C9H6O7Sr (space group P-1); ML-HSE06; estimated band gap E_g 4.3 eV